crystal	symmetry	case	theory	remark	result
trigonal Al2MoO6(0001) slab	P-31m	from the bulk band edges	ML-HSE06 hybrid DFT	-	ionization potential 9.76 eV
a-HfZrZnOx (Hf:Zr:Zn = 74:16:10)	-	-	ML-r2SCAN+rVV10	a learned potential made the glass	density 8.63 g/cm³
K2CuSb	Cmcm	(111) surface, from the bulk band edges	ML-HSE06 hybrid DFT	-	ionization potential 3.16 eV
tetragonal Ba4ZrAs4(111) slab	P42/nmc	-	ML-r2SCAN+rVV10	-	surface energy 0.65 J/m²